Predictions of a model fitted to DFT for materials that may not exist (not calculations).

Task: estimate the ML-HSE06 with spin–orbit coupling result for the AlSb–AlGaSb (Al fraction 0.25) heterointerface, pseudomorphic on AlAs0.125Sb0.875(001) (remark: this method failed a lab check).
Answer: hole barrier from the first layer into the second -0.34 eV

Task: estimate the ML-HSE06 with spin–orbit coupling result for GaAs0.1875Sb0.8125/MgS0.625Se0.375 on GaSb(001) (remark: this method failed a lab check).
Answer: hole barrier from the first layer into the second 2.33 eV

Task: estimate the ML-HSE06 with spin–orbit coupling result for the HgSe–Hg0.125Zn0.875S0.4375Te0.5625 heterointerface, pseudomorphic on ZnTe(001) (remark: this method failed a lab check).
Answer: hole barrier from the first layer into the second -0.06 eV

Q: What does ML-HSE06 with spin–orbit coupling give for Ge/Si0.8125Ge0.0625Sn0.125 on Si0.5Ge0.5(001) (remark: this method failed a lab check)?
A: The hole barrier from the first layer into the second is 0.50 eV.

Q: What does ML-HSE06 with spin–orbit coupling give for the In0.25Al0.125Ga0.625N–InAlN (In fraction 0.3125) heterointerface, pseudomorphic on GaN(10−10) (remark: this method failed a lab check)?
A: The hole barrier from the first layer into the second is 0.19 eV.

Task: estimate the ML-HSE06 with spin–orbit coupling result for CdS0.5625Te0.4375/InAs0.25P0.75 on InP(001) (remark: this method failed a lab check).
Answer: hole barrier from the first layer into the second -0.02 eV

Task: estimate the ML-HSE06 with spin–orbit coupling result for the MgSTe (Te fraction 0.5)–In0.8125Ga0.1875As0.75P0.25 heterointerface, pseudomorphic on InP(001) (remark: this method failed a lab check).
Answer: hole barrier from the first layer into the second -0.76 eV

Q: What does ML-HSE06 with spin–orbit coupling give for the In0.125Ga0.875As0.6875Sb0.3125–GaAsSb (Sb fraction 0.1875) heterointerface, pseudomorphic on GaAs(001) (remark: this method failed a lab check)?
A: The hole barrier from the first layer into the second is 0.23 eV.

Q: What does ML-HSE06 with spin–orbit coupling give for the In0.1875Al0.375Ga0.4375As–InAsP (P fraction 0.1875) heterointerface, pseudomorphic on InP(001) (remark: this method failed a lab check)?
A: The hole barrier from the first layer into the second is -0.13 eV.

Task: estimate the ML-HSE06 with spin–orbit coupling result for Hg0.1875Zn0.75Cd0.0625Te/AlSb on InP(110) (remark: this method failed a lab check).
Answer: hole barrier from the first layer into the second -0.23 eV

Q: What does ML-HSE06 with spin–orbit coupling give for the SiGe (Ge fraction 0.03125)–SiGe (Ge fraction 0.125) heterointerface, pseudomorphic on Si0.75Ge0.25(001) (remark: this method failed a lab check)?
A: The hole barrier from the first layer into the second is -0.05 eV.

Q: What does ML-HSE06 with spin–orbit coupling give for the InGaSb (In fraction 0.1875)–In0.3125Al0.25Ga0.4375As0.75Sb0.25 heterointerface, pseudomorphic on GaSb(001) (remark: this method failed a lab check)?
A: The hole barrier from the first layer into the second is 0.40 eV.

Task: estimate the ML-HSE06 with spin–orbit coupling result for the In0.0625Al0.8125Ga0.125As0.9375Sb0.0625–InAlAs (In fraction 0.3125) heterointerface, pseudomorphic on InP(001) (remark: this method failed a lab check).
Answer: hole barrier from the first layer into the second 0.08 eV

Q: What does ML-HSE06 with spin–orbit coupling give for the InGaP (In fraction 0.25)–Al0.8125Ga0.1875As0.125P0.875 heterointerface, pseudomorphic on GaAs(001) (remark: this method failed a lab check)?
A: The hole barrier from the first layer into the second is 0.34 eV.

Q: What does ML-HSE06 with spin–orbit coupling give for the InGaSb (In fraction 0.25)–AlGaSb (Al fraction 0.3125) heterointerface, pseudomorphic on GaAs(001) (remark: this method failed a lab check)?
A: The hole barrier from the first layer into the second is 0.25 eV.

Q: What does ML-HSE06 with spin–orbit coupling give for the CdSTe (Te fraction 0.25)–ZnTe heterointerface, pseudomorphic on MgSe0.9375Te0.0625(001) (remark: this method failed a lab check)?
A: The hole barrier from the first layer into the second is -0.73 eV.